ML-r2SCAN+rVV10 predicts that the Ti<sub>2</sub>CCl<sub>2</sub>/ML bismuth oxybromide junction has a unrelaxed work of separation of 0.2 J/m².

ML-r2SCAN+rVV10 gives the zirconium nitride (100)/ML antimonene junction a unrelaxed work of separation of 1.4 J/m².

ML-r2SCAN+rVV10 gives the titanium ditelluride/ML WSSe (Se side down) junction a unrelaxed work of separation of 0.3 J/m².

ML-r2SCAN+rVV10 gives the HfSiS/ML α-In<sub>2</sub>Se<sub>3</sub> (octahedral indium down) junction a unrelaxed work of separation of 0.3 J/m².

ML-r2SCAN+rVV10 predicts that the Td-MoTe<sub>2</sub>/ML gallium selenide junction has a unrelaxed work of separation of 0.2 J/m².

ML-r2SCAN+rVV10 predicts that the nickel (111)/ML MoSi<sub>2</sub>N<sub>4</sub> junction has a unrelaxed work of separation of 0.5 J/m².

ML-r2SCAN+rVV10 gives the cobalt (0001)/ML WSSe (Se side down) junction a unrelaxed work of separation of 0.9 J/m².

ML-r2SCAN+rVV10 gives the vanadium nitride (100)/ML molybdenum disulfide junction a unrelaxed work of separation of 0.7 J/m².